Task: estimate the ML-r2SCAN meta-GGA result for amorphous Y48Ge40Mo12 oxide (remark: a learned potential made the glass).
Answer: static dielectric constant 14

Q: What does ML-r2SCAN meta-GGA give for Sr5InAl5 (space group #187)?
A: The shear modulus is 21 GPa.

Q: What does an ML model of a dielectric-dependent hybrid+SOC give for a BaSn0.25Ti0.75O3/BaTiO3 heterostructure on a (001) PrScO3 substrate (remark: this method failed a lab check)?
A: The hole barrier from the first layer into the second is -0.3 eV.

Q: What does ML-r2SCAN+U+rVV10 give for Hf5(PO4)4 (space group P-1)?
A: The bulk modulus is 96 GPa.